Machine-learning estimates, not calculations

According to ML-predicted r2SCAN+rVV10, V₃B₄ (112) [Immm]/CaZn₂As₂ (0001) [P3̄m1] (remark: this method failed a lab check: work of separation) has a work of separation (WoS) of 1.88 J/m2.

According to ML-predicted r2SCAN+rVV10, Fm-3m Al(111) on Pnma NdBO3(100) (remark: this method failed a lab check: work of separation) has a work of separation (WoS) of 1.08 J/m2.

According to ML-predicted r2SCAN+rVV10, PdAs₂ (111) [Pa3̄]/CdSe (111)A [F4̄3m] (remark: this method failed a lab check: work of separation) has a work of separation (WoS) of 1.06 J/m2.

At the ML-predicted r2SCAN+rVV10 level, NiAl(110) on MoO2(100) (tugarinovite structure) (remark: this method has passed no lab check, and failed one on pairs that react) shows an interfacial cleavage energy of 1.81 J/m2.

According to ML-predicted r2SCAN+rVV10, Ru₂B₃ (101̄0) [P6₃/mmc]/Cu₂ZnGeSe₄ (101) [I4̄2m] (remark: this method failed a lab check: work of separation) has a work of separation (WoS) of 2.11 J/m2.

According to ML-predicted r2SCAN+rVV10, YbPd (111) [Pm3̄m]/CuGaS₂ (101) [I4̄2d] (remark: this method failed a lab check: work of separation) has a work of separation (WoS) of 2.02 J/m2.

At the ML-predicted r2SCAN+rVV10 level, BaMoO₃ (100) [Pm3̄m]/CdS (100) [F4̄3m] (remark: this method failed a lab check: work of separation) shows a work of separation (WoS) of 1.5 J/m2.

At the ML-predicted r2SCAN+rVV10 level, Pt₃Si (111̄) [C2/m]/PtSe₂ (0001) [P3̄m1] shows a work of separation (WoS) of 1.27 J/m2.

According to ML-predicted r2SCAN+rVV10, the interface between Pd (001) and Zr-terminated CaZrO₃ (010) (remark: this method failed a lab check: a work of adhesion's change between two substrates) has an interfacial cleavage energy of 1.57 J/m2.

According to ML-predicted r2SCAN+rVV10, Bi₂SiO₅ (110) [Cmc2₁]/NaScO₂ (0001) [R3̄m] has a work of separation (WoS) of 1.41 J/m2.

At the ML-predicted r2SCAN+rVV10 level, P63/mmc Na3P(0001) on R-3m BaTiF6(11-20) shows a work of separation (WoS) of 0.54 J/m2.

According to ML-predicted r2SCAN+rVV10, GeO₂ (100) [P4₂/mnm]/CaCl₂ (010) [Pnnm] has a work of separation (WoS) of 0.36 J/m2.

At the ML-predicted r2SCAN+rVV10 level, P6/mmm AlB2(10-12) on F-43m BeSe(110) (remark: this method failed a lab check: work of separation) shows a work of separation (WoS) of 0.48 J/m2.

At the ML-predicted r2SCAN+rVV10 level, SrMg (100) [Pm3̄m]/NbSi₂ (0001) [P6₂22] shows a work of separation (WoS) of 2 J/m2.

At the ML-predicted r2SCAN+rVV10 level, C2/m TaSb2(20-1) on Fm-3m PbSe(110) (remark: this method failed a lab check: work of separation) shows a work of separation (WoS) of 0.65 J/m2.

At the ML-predicted r2SCAN+rVV10 level, HfB₂ (101̄1) [P6/mmm]/YPt₂ (110) [Fd3̄m] shows a work of separation (WoS) of 3.45 J/m2.